# Learned estimates of DFT results for materials that may not exist

ScCu₂Ga/diamond (110) Schottky junction by ML-r²SCAN with HSE06 band edges (remark: this method failed a lab check) → electron injection barrier 4.29 eV
NiBi₂/6H-SiC (0001) Schottky junction by ML-r²SCAN with HSE06 band edges (remark: this method failed a lab check) → electron injection barrier 1.11 eV
YIn/CdZnTe₂ (001) Schottky junction by ML-r²SCAN with HSE06 band edges (remark: this method failed a lab check) → electron injection barrier 0.27 eV
CaBi₂/Ga₂AsSb (001) Schottky junction by ML-r²SCAN with HSE06 band edges (remark: this method failed a lab check) → electron injection barrier -0.05 eV
Ti₂In₅/4H-SiC (0001) Schottky junction by ML-r²SCAN with HSE06 band edges (remark: this method failed a lab check) → electron injection barrier 1.23 eV
RhSi/ZnO (0001̄) Schottky junction by ML-r²SCAN with HSE06 band edges (remark: this method failed a lab check) → electron injection barrier 0.18 eV
GdSi₂/AlGaN₂ (0001̄) Schottky junction by ML-r²SCAN with HSE06 band edges (remark: this method failed a lab check; 4f levels left out) → electron injection barrier 1.84 eV
TiRe on Si(110), with segregated Ba by ML-r²SCAN with HSE06 band edges (remark: this method failed a lab check) → electron injection barrier 0.32 eV